The following values are all machine-learning estimates of the named functional's results, rather than calculations or measurements. Some random noise has been added.

Based on estimated HSE06, the pairing energy (isolated neutral defects minus neutral pair, positive if bound) for the Li-on-Ge substitution adjacent to Cr on the Si sublattice in SiGe is estimated at 2.3 eV.
Modelling an extra C atom between lattice sites attached to the vacancy-centred ZnV cluster in germanium with estimated HSE06, one finds that the trapping energy (energy released when the neutral cluster binds one more neutral interstitial) is 4.88 eV.
The estimated HSE06 data give the neutral-pair binding energy (positive when the pair is more stable than its separate neutral parts) for the nearest-neighbour configuration of substitutional Sb and an extra vanadium atom between lattice sites in Si (Fd-3m) as about 0.5 eV.
Method: estimated HSE06; property: association energy (energy released on pairing, with all species neutral); structure: the H_i defect adjacent to a single Ag interstitial in SiGe (F-43m); value: about 0.56 eV.
What does estimated HSE06 give for the overall cluster binding energy (all species neutral, positive when more stable than the fully separated parts) of a vacant site bordered by one Zn and one N in substitutional positions in germanium? 2.8 eV.
